In place of calculations or measurements, all entries below give a machine-learned model's estimate of what the named method would yield. Some random noise has been added.

For Si substituting for Ge at the interface between tungsten and germanium(001) (remark: an idealized interface), we find the ML-predicted r2SCAN solute segregation energy (energy with the dopant at its preferred interface site less that with it in the semiconductor) to be -0.8 eV.
For vanadium at an interstitial site at the junction of dicalcium nitride (relaxed from COD 2200084) and silicon(111) (remark: an idealized interface), the bulk-to-interface segregation energy expected from ML-predicted r2SCAN is -1.8 eV.
The bulk-to-interface segregation energy that ML-predicted r2SCAN assigns to a substitutional P atom placed at the hafnium digermanide-on-germanium(001) interface (remark: an idealized interface) is -2.32 eV.
Based on ML-predicted r2SCAN, the segregation energy (final minus initial energy as the dopant leaves the semiconductor interior for the best interface site) for substitutional Te placed at the HfZn₂-on-silicon(110) interface (remark: an idealized interface) is estimated at -1.7 eV.
The ML-predicted r2SCAN interfacial segregation energy for an extra Li atom between lattice sites placed at the scandium monosilicide (CrB type)-on-silicon(111) interface (remark: an idealized interface) is -0.33 eV.
Next is B occupying one Ge site at the germanium(110) face beneath a layer of copper (remark: an idealized interface), where ML-predicted r2SCAN puts the interface segregation energy (referenced to the dopant inside the semiconductor, negative if the best interface site attracts it) at 0.0 eV.
ML-predicted r2SCAN predicts the segregation energy per atom (most stable interface position minus a position inside the semiconductor) for interstitial Zr where lanthanum meets silicon(001) (remark: an idealized interface) to be about -1.6 eV.
The energy of segregation (dopant at the optimal interface site minus dopant in the semiconductor) for the Zn interstitial sitting between the calcium film and the SiGe(110) surface (remark: an idealized interface), according to ML-predicted r2SCAN, is -2.2 eV.
Question: For In at a site normally held by Si at the a-Mg₀.₈Al₀.₂O₁.₁/silicon(001) interface (remark: an idealized interface; a learned potential made the glass), what is the segregation energy (dopant energy at the best interface site minus that inside the semiconductor) in ML-predicted r2SCAN? Answer: about -0.2 eV.
The table lists the ML-predicted r2SCAN segregation energy (best interface site versus semiconductor bulk, negative values favour pile-up) for Be on the Si sublattice at the interface of a-Ta₀.₈Zr₀.₂O₂.₄ on SiGe₃(001) (remark: an idealized interface; a learned potential made the glass) as -1.2 eV.
Next is the Te_Ge substitutional defect at the germanium(001) face beneath a layer of pentavanadium trisilicide (relaxed from COD 1539602) (remark: an idealized interface), where ML-predicted r2SCAN puts the segregation energy per dopant atom at -2.8 eV.
